Rough figures, taken from calculations and perturbed at random

At the approximate r2SCAN level, interstitial carbon diffusion in GeO2 (P3121) (α-quartz, charge 0) shows a rate-limiting migration barrier (along [0 0 1]) of 2.63 eV.
According to approximate HSE06, substitutional Ga on the As site and the Ga-on-As substitution on neighbouring sites in cubic GaAs has a binding energy for Ga_As(-1) + Ga_As(0) → Ga_As–Ga_As(-1) of 0.67 eV.
According to approximate r2SCAN, Mo atom at an interstitial site [+2] in fluorite CaF2 (remark: r2SCAN's barrier changed by -0.50 eV from the smaller supercell to the larger, so it may not be converged in the cell's size; The program warned of excitonic_instability at the lowest form or on the highest hop, so an electronic state may not be the lowest; At the highest saddle the closed shell isn't the lowest electronic state; If the spin changes on the way, to 2 unpaired electrons, the barrier in r2SCAN in the smaller cell could be as low as 3.77 eV; If the spin changes on the way, to 4 unpaired electrons, the barrier in r2SCAN could be as low as 2.74 eV; If the spin changes on the way, to 4 unpaired electrons, the barrier in HSE06 could be as low as 2.74 eV) has a rate-limiting migration barrier (in all three dimensions) of 4.42 eV.
At the approximate HSE06 level, a Si atom occupying a Sc site paired with Si on the Sc site in bixbyite Sc2O3 (remark: the host may rearrange around Si_Sc–Si_Sc(+4)) shows a pair binding energy for a Fermi level at the host's own trapped hole's level of 0.87 eV.
According to approximate HSE06, a nearest-neighbor pair of Ti at a Hf site and Al substituting for Zr in HfZrO4 (Pc) (an ordered alloy) has a binding energy (positive if they attract) (Fermi level at the conduction band's bottom) of -0.4 eV.
At the approximate r2SCAN level, interstitial He with charge 0 in SrTiO3 (I4/mcm) (tetragonal) shows an energy barrier for diffusion (excluding formation) (in all three dimensions) of 1.12 eV.
According to approximate HSE06, a vacant gallium site in wurtzite GaN has a E_C − ε(-2/-3) of 1.07 eV.
According to approximate r2SCAN, F migration by the interstitial mechanism in HfSiO4 (I41/amd) (zircon-type, charge +1) has a migration barrier (along [1 0 0]) of 1.99 eV.
At the approximate HSE06 level, Zr substituting for Al and the Al vacancy on neighbouring sites in wurtzite AlN shows a +2/+1 level, VBM-referenced of 0.03 eV.
According to approximate HSE06, the Se vacancy beside P substituting for Se in 2H-WSe2 (remark: at or just beyond a band edge in HSE06) has a transition level below conduction band (+1/0) of 1.08 eV.
At the approximate r2SCAN level, F atom at an interstitial site in charge state -1 in ZnSe (zinc-blende) shows a diffusion barrier (in all three dimensions) of 2.09 eV.
According to approximate r2SCAN, interstitial Ta carrying total charge +2 in germanium (unpaired electrons: 3) has a migration enthalpy (in all three dimensions) of 0.86 eV.